Machine-learning estimates, not calculations

B2 NdHg (100) on cubic Ir (111)
functional: ML-predicted r2SCAN+rVV10
interfacial work of separation: 3.94 J/m^2

tetragonal Ti5Se4 (100) on orthorhombic Cu2SnTe3 (010)
functional: ML-predicted r2SCAN+rVV10
interfacial work of separation: 0.91 J/m^2

face-centered cubic Au (110) on tetragonal Cu2CdGeSe4 (001)
functional: ML-predicted r2SCAN+rVV10
remark: this method failed a lab check: work of separation
interfacial work of separation: 1.06 J/m^2

cubic La (111) on tetragonal Hf3Ge2 (110)
functional: ML-predicted r2SCAN+rVV10
interfacial work of separation: 3.11 J/m^2

cubic Fe (110) on tetragonal Fe2B (101)
functional: ML-predicted r2SCAN+rVV10
interfacial work of separation: 4.37 J/m^2

film of Cu3Au (111) on Nb2C (0001)
functional: ML-predicted r2SCAN+rVV10
remark: this method has passed no lab check, and failed one on pairs that react
interfacial work of separation: 4.07 J/m^2

hexagonal TaB2 (0001) on hexagonal ZnO (0001)A
functional: ML-predicted r2SCAN+rVV10
remark: this method failed a lab check: work of separation
interfacial work of separation: 4.2 J/m^2

face-centered cubic Al (110) on tetragonal Ta2B (001)
functional: ML-predicted r2SCAN+rVV10
interfacial work of separation: 3.6 J/m^2

cubic BaSnO3 (100) on cubic Li2S (111)
functional: ML-predicted r2SCAN+rVV10
interfacial work of separation: 1.21 J/m^2

cubic TiC (100) on hexagonal Mg (10-11)
functional: ML-predicted r2SCAN+rVV10
interfacial work of separation: 2.14 J/m^2

Pnma Co2Si(001) on Ia-3 Sc2O3(110)
functional: ML-predicted r2SCAN+rVV10
remark: this method failed a lab check: work of separation
interfacial work of separation: 2.05 J/m^2

cubic BaNbO3 (100) on chalcopyrite MgGeAs2 (100)
functional: ML-predicted r2SCAN+rVV10
remark: this method failed a lab check: work of separation
interfacial work of separation: 1.65 J/m^2